According to ML-r2SCAN meta-GGA, paired Pu-on-H and H-on-Pu antisites in triclinic CH4O7P2Pu in P-1, no. 2 (charge: 0) has a formation energy of a close antisite pair of 3.66 eV.

According to ML-r²SCAN+U, monoclinic TlGdW2O8 in C2/c, no. 15 (remark: without LO-TO splitting) has a highest Γ-point phonon frequency of 927 cm-1.

At the ML-r2SCAN meta-GGA level, HfO2 with a largely disordered AlIr metal gate, with 2 interfacial O atoms per nm² (remark: a learned potential made the glass; this method failed a lab check) shows an effective gate work function φm,eff of 4.35 eV.

According to ML-r²SCAN+rVV10, amorphous 70.3ZnO·19.8SiO2·6.6Ga2O3·3.3In2O3 (remark: a learned potential made the glass) has a tensile modulus of 89 GPa.